According to ML-r²SCAN, Rb2WCa2O8 [No. 147] has an electron effective mass mn* (density of states) of 8 m0.